Estimates for ideal, clean interfaces

Formula	Method	Remark	Result
cobalt(10-11) [P63/mmc]/PtTe(0001) [R-3m] interface	ML-estimated r²SCAN+rVV10	-	work of interfacial separation 1.87 J/m²
Pd7Se4(110) [P21212]/molybdenum digermanide (001) [Pnma] interface	ML-estimated r²SCAN+rVV10	-	work of interfacial separation 2.71 J/m²
LaAsTe(101) [Pnma]/gold(I) bromide (001) [P42/ncm] interface	ML-estimated r²SCAN+rVV10	-	work of interfacial separation 0.29 J/m²
Fm-3m SrO(100) on P-3m1 Pr2O2S(0001)	ML-estimated r²SCAN+rVV10	-	work of interfacial separation 0.7 J/m²
P63/mmc TiSe(10-10) on F-43m AlSb(110)	ML-estimated r²SCAN+rVV10	this method failed a lab check: work of separation	work of interfacial separation 0.58 J/m²
CuPd(110) on Ti-ended Ti5Si3(10−11) (Mn5Si3 structure)	ML-estimated r²SCAN+rVV10	this method has passed no lab check, and failed one on pairs that react	work of separation (WoS) 4.06 J/m²
LaMg2(100) [Fd-3m]/rubidium calcium fluoride (110) [Pm-3m] interface	ML-estimated r²SCAN+rVV10	this method failed a lab check: work of separation	work of interfacial separation 0.78 J/m²
alumina(0001) [R-3c]/lanthanum yttrium oxide (001) [Pnma] interface	ML-estimated r²SCAN+rVV10	-	work of interfacial separation 2.12 J/m²